Estimates, from a fitted model

For each compound: ML-estimated band gap [eV]; ML-estimated thermal conductivity [W/m·K]; ML-estimated formation enthalpy [eV/atom]; ML-estimated modulus of compression [GPa]
Zn₃Sb₁.₃As₀.₇ = 0.47 1.82 -0.16 55
Ag₂ZnSn₀.₄₆Ge₀.₅₄S₄ = 2.20 0.62 -0.48 59
Yb0.9Tb0.1NbO4 = 4.76 3.11 -3.4 173
Pt3 S17 Sb3 Tm10 = 1.25 1.80 -1.7 80
Mg₁.₀₇Ga₁.₅₄Al₀.₄O₄ = 5.75 8.8 -2.7 185
C3H10SbBr = 4.23 1.94 -0.15 9.0
monoclinic Li2 S3 Si1 [C2/c] = 4.15 3.71 -1.3 39.1
cubic Au3 Se4 Ta1 [P4̄3m] = 1.65 1.15 -0.34 32.3